| Crystal | Symmetry | Functional | Remark | Result |
|---|---|---|---|---|
| bilayer CdPSe3 | - | ML-r2SCAN+rVV10 | this method failed a lab check | work of adhesion 0.249 J m-2 |
| Be5Nb6Fe16Si4Ni4 | Cm | ML-r2SCAN | - | G-modulus 104 GPa |